# Learned estimates of DFT results (not calculations)

[ML-HSE06 on a learned potential's paths] Zn4S3Se (space group P-43m), Zn migration by the interstitial mechanism, charge: 2, path: the easiest: migration barrier = 0.66 eV
[ML-r²SCAN] Y4CaGe3 (space group I4/mcm): plasma frequency = 1.52 eV